{"formula": "Ta16Sc15TlO64", "sg": "C2", "xc": "ML-HSE06 with spin-orbit coupling where it matters, over all directions", "electron effective mass [m₀]": 2.49}
{"formula": "Ba2Te3", "sg": "P-31m", "xc": "ML-r²SCAN+rVV10", "remark": "without LO-TO splitting", "maximum zone-center phonon frequency (no LO-TO splitting) [cm-1]": 140}
{"formula": "CdHf4(AsO4)6", "sg": "R-3", "xc": "ML-DFT (r2SCAN)", "bulk modulus B [GPa]": 58}
{"formula": "a-SiO2/a-HfO2 (oxide layer: 75% Sm + 25% La)", "xc": "ML-DFT (r2SCAN)", "remark": "a learned potential made the glass; this method failed a lab check; the HfO2 is largely crystalline", "V_th shift [V]": -0.537}
{"formula": "InMn2Zr3N", "sg": "Fd-3m", "case": "(211) slab", "xc": "ML-DFT (PBEsol)", "surface formation energy [J/m²]": 2.12}
{"formula": "AlIn3N", "sg": "Cmcm", "xc": "ML-DFT (r2SCAN)", "resistivity ρ at 300 K [μΩ·cm]": 22.7}
{"formula": "In0.125Al0.875As/GaAs0.125Sb0.875 interface grown on GaSb(110)", "xc": "ML-HSE06 with spin–orbit coupling", "remark": "this method failed a lab check", "barrier height for electrons going from In0.125Al0.875As to GaAs0.125Sb0.875 [eV]": 0.04}
{"formula": "Ba2ZnWO6", "sg": "Fm-3m", "case": "(111) surface, from the bulk band edges", "xc": "ML-hybrid DFT (HSE06)", "ionisation energy [eV]": 5.45}